crystal  symmetry  case  method  remark  result
BaHfB2O6  R-3c, #167  Hf-site Al (AlHf), at the chemical potential limit most favorable to the defect  ML-r2SCAN with HSE06 band edges  further charges may be stable  formation energy (E_F = E_g/2) -0.24 eV
TaMgLaSrO6  Pc, #7  O-site Cl (ClO), at the chemical potential limit most favorable to the defect  ML-r2SCAN with HSE06 band edges  further charges may be stable  formation energy (E_F = E_g/2) 1.03 eV
InMg7Si7As8P7  P-1, #2  P monovacancy (VP), at the chemical potential limit most favorable to the defect  ML-r2SCAN with HSE06 band edges  further charges may be stable  formation energy (E_F = E_g/2) 2.49 eV
AlInP2  P-4m2, #115  In-site Cu (CuIn), at the chemical potential limit most favorable to the defect  ML-r2SCAN with HSE06 band edges  further charges may be stable  formation energy (E_F = E_g/2) 1.26 eV
Ag3TaTe4  P-43m  Ag on Ta's site, in the growth that favours it most  ML-r2SCAN+rVV10 with HSE06 band edges  further charges may be stable  formation energy (E_F = E_g/2) 1.63 eV
Mg2NF  Fd-3m, #227  Mg-site Zn (ZnMg), at the chemical potential limit most favorable to the defect  ML-r2SCAN with HSE06 band edges  further charges may be stable  formation energy (E_F = E_g/2) 1.02 eV
InP  F-43m  Li on In's site  an ML model of the study of a defect (r2SCAN+rVV10, against HSE06's band edges)  further charges may be stable  defect formation energy E_f (E_F at midgap, most favorable chemical potentials) 1.77 eV
Ba3P4  Fdd2  P vacancy, in the growth that favours it most  ML-r2SCAN+rVV10 with HSE06 band edges  further charges may be stable  formation energy (E_F = E_g/2) 0.76 eV
SiS2  P2_1/c, #14  S-site Sb (SbS), at the chemical potential limit most favorable to the defect  ML-r2SCAN+rVV10 with HSE06 band edges  further charges may be stable  formation energy (E_F = E_g/2) 1.51 eV
Sm2Si2O7  C2/m  interstitial Li  an ML model of the study of a defect (r2SCAN, against HSE06's band edges)  further charges may be stable  defect formation energy E_f (E_F at midgap, most favorable chemical potentials) -0.30 eV
Bi2SrO4  C2/m, #12  Bi-site Sn (SnBi)  an ML model of the study of a defect (r2SCAN+rVV10, against HSE06's band edges)  further charges may be stable  defect formation energy E_f (E_F at midgap, most favorable chemical potentials) 1.47 eV
GaGe2As  Pmn21  Te on As's site, in the growth that favours it most  ML-r2SCAN with HSE06 band edges  further charges may be stable  formation energy (E_F = E_g/2) 0.73 eV
Sc2GeTe4  C2/m  Mg on Sc's site  an ML model of the study of a defect (r2SCAN+rVV10, against HSE06's band edges)  further charges may be stable  defect formation energy E_f (E_F at midgap, most favorable chemical potentials) -0.03 eV
B4As3S4  Pmc2_1, #26  S-site F (FS), at the chemical potential limit most favorable to the defect  ML-r2SCAN+rVV10 with HSE06 band edges  further charges may be stable  formation energy (E_F = E_g/2) 2.20 eV
Ir2Sn3Cd6Zn3Mg6Se18  I-4m2, #119  Se monovacancy (VSe), at the chemical potential limit most favorable to the defect  ML-r2SCAN+rVV10 with HSE06 band edges  further charges may be stable  formation energy (E_F = E_g/2) 2.11 eV
NaBeP  P4/nmm  P vacancy, in the growth that favours it most  ML-r2SCAN with HSE06 band edges  further charges may be stable  formation energy (E_F = E_g/2) 1.47 eV